# Machine-learning estimates for materials that may not exist (not simulated directly)

With ML-r2SCAN+rVV10, we obtain for Ti3Co2(105) surface (I4/mmm) a WF of 4.20 eV.
Calculations on Cs2Ba4Na2InSn (R-3m) with ML-r2SCAN yield a predicted band gap of 0.00 eV.
Calculations on a-As0.41Sb0.07Te0.1S0.42 with ML-HSE06 (remark: a learned potential made the glass) yield a predicted band gap excluding tail states of 2.09 eV.
Calculations on Cs2SnSb2Se6 (P-3) with ML-r2SCAN yield a r2SCAN electronic dielectric constant of 6.74.
With ML-r2SCAN+rVV10, we obtain for C28H40NiO2P2 (P-1) a hole eff. mass of 18.3 m_e.
Calculations on a-Ta0.76Hf0.13Lu0.06Sr0.05O2.3 with ML-r2SCAN+rVV10 (remark: a learned potential made the glass) yield a per-atom formation energy of -3.18 eV atom⁻¹.
Calculations on Os3Nb (Cmmm) with ML-r2SCAN yield a formation enthalpy of -0.10 eV atom⁻¹.
Calculations on a-Al0.96P0.04O1.54 with ML-r2SCAN+rVV10 (remark: a learned potential made the glass) yield a per-atom formation energy of -3.18 eV atom⁻¹.
With ML-r2SCAN, we obtain for MgZnIn2 (P4/mmm) an ω_p of 9.62 eV.
Calculations on LiSmSe2 (R-3m) with ML-G0W0 with spin-orbit coupling (remark: 4f levels left out) yield a predicted band gap of 2.69 eV.
With ML-r2SCAN, we obtain for the ScNi/InAlAs2(110) metal-semiconductor junction an areal energy density of the interface of -0.46 J m-2.
With ML-r2SCAN, we obtain for Ta5Ge3(112) surface (I4/mcm) a WF of 3.93 eV.
Calculations on KAuCO3 (Ibca) with ML-HSE06, on the structure from r2SCANh yield an ε_∞ (HSE06) of 2.97.
Calculations on CsCrP2Se6S (C2) with ML-r2SCAN and r2SCAN+rVV10 yield a high-frequency dielectric constant of 5.77.
With ML-r2SCAN, we obtain for largely disordered VRh/amorphous HfO2, with 7 interfacial O atoms per nm² (remark: a learned potential made the glass) an unrelaxed W_sep of 3.32 J m-2.
Calculations on Hf on Sr's site in SrHf(BO3)2 (R-3c) with ML-DD-RSH-CAM (remark: further charges may be stable) yield an E(0/1-) - E_VBM of 7.32 eV.
Calculations on a-Si0.09As0.18Se0.73 with ML-r2SCAN+D3 (remark: a learned potential made the glass) yield a ΔE_form of -0.09 eV atom⁻¹.
With ML-r2SCAN+rVV10, we obtain for a Hf(0001)/Sb2O3(100) stack (remark: this method failed a lab check) a separation work of 1.49 J m-2.
Calculations on Al3In3Se4N8 (I-4m2) with ML-HSE06 yield a predicted band gap of 1.02 eV.
With ML-r2SCAN with HSE06 band edges, we obtain for ErPt2 on BeTe(001) (remark: this method failed a lab check; 4f levels left out) an E_c − E_F at the interface of 1.63 eV.
With ML-HSE06, we obtain for Bi4PbS7 (P-3m1) a high-frequency dielectric constant of 11.8.
With ML-r2SCAN, we obtain for phenacite-type Li2MoO4 a hole eff. mass of 14.3 m_e.
Calculations on a-Ge0.26As0.14Se0.6 with ML-r2SCAN with HSE06's shift (remark: a learned potential made the glass; this method failed a lab check) yield a predicted optical band gap E_g from the Tauc plot of 1.52 eV.
With ML-r2SCAN+rVV10, we obtain for the (011) surface of Rh2Te3 (Cmcm) a surface energy per unit area of 0.60 J m-2.